Estimates, from a fitted model

Each compound, then its ML-estimated band gap [eV]
SnS$_{1.9}$Te$_{0.1}$ = 1.87
LiCrP2S6 [P2/c] = 1.56
CaZrO$_{0.29}$Te$_{2.71}$ [Pnma, #62] = 0.72
Na$_{0.06}$Cu$_{7.94}$GeS$_{6}$ = 1.45
Ca$_{5}$Au$_{3}$O$_{9}$F = 2.45
IrTe6Cl3 = 1.12
Na2MnPtSe3 = 1.26
Pr2NiS4 = 1.27
Rb$_{3}$Na$_{4}$FeI$_{4}$O$_{15}$ = 2.64
Ge2SbRuSe6 = 1.19
ZnIn$_{2}$PbS$_{5}$ = 2.19
K$_{0.15}$Rb$_{0.85}$SbO$_{2}$ [C2/c, #15] = 2.96
Na$_{6}$SnTe$_{4}$ = 1.76
Nb2ScNO5 = 2.52
Rb$_{2}$Bi$_{4}$Cu$_{4}$S$_{9}$ = 0.92
YbAl$_{3}$La$_{4}$O$_{12}$ = 3.78